None of the values below was calculated or measured; each is a machine-learned estimate of what the named method would yield. Some random noise has been added.

In ML-predicted HSE06 hybrid DFT, the binding energy (positive if they attract) (between neutral defects) associated with a complex of a Co interstitial defect and a vanadium interstitial defect in 2H-tungsten(IV) sulfide (P6$_{3}$/mmc) is 1.10 eV.
The ML-predicted HSE06 hybrid DFT pair dissociation energy (energy needed to split the neutral pair into isolated neutral defects) for substitutional O on the Mo site next to the Ca-on-Te substitution in monolayer MoTe$_{2}$ is 1.9 eV.
The E_b for neutral pair from neutral constituents (positive = bound) for a vacancy–Sn defect pair (V_La–Sn_La) in rhombohedral perovskite LAO, according to ML-predicted HSE06 hybrid DFT, is 3.25 eV.
For the binding energy (positive if they attract) (between neutral defects) for Be on Al's site next to Re on Al's site in α-Al2O3 (R-3c), the ML-predicted HSE06 hybrid DFT value is 2.13 eV.
For the association energy (isolated defects minus complex) for neutral defects for a copper substitutional on silicon neighboring a manganese substitutional on silicon in zircon-type HfO$_{4}$Si, the ML-predicted HSE06 hybrid DFT value is 1.44 eV.
Within ML-predicted HSE06 hybrid DFT, the binding energy (positive if they attract) (between neutral defects) for a vacancy of O next to Fe on Ti's site in anatase TiO2 (I41/amd) comes to 3.3 eV.
The ML-predicted HSE06 hybrid DFT result for the binding energy for neutral defects (positive if bound) of a nearest-neighbor W_i–Ru_i pair in h-boron nitride (P63/mmc) is 1.1 eV.
Using ML-predicted HSE06 hybrid DFT, we find that the binding energy for neutral defects (energy released on pairing) for vanadium on B's site next to interstitial Pt in cubic BAs (F-43m) is 3.2 eV.
The predicted binding energy of the complex (neutral pair from neutral constituents, > 0 is attractive) for a copper-for-titanium substitution neighboring an interstitial fluorine atom in anatase (titanium dioxide), using ML-predicted HSE06 hybrid DFT, is 0.5 eV.
In the ML-predicted HSE06 hybrid DFT description of a B–C defect pair ($\mathrm{B_{i}}$–$\mathrm{C_{i}}$) in 2H-WSe$_{2}$, the association energy (positive if bound) for neutral pair from neutral constituents is 0.4 eV.
If ML-predicted HSE06 hybrid DFT is used for the (Cu_i + Na_i) complex in bromellite (BeO), the resulting complex binding energy for neutral defects (energy cost of separating the pair) is about 1.50 eV.
ML-predicted HSE06 hybrid DFT Eb for neutral defects (isolated defects minus complex) for F on O's site next to interstitial F in wurtzite BeO (P63mc): 6.7 eV.
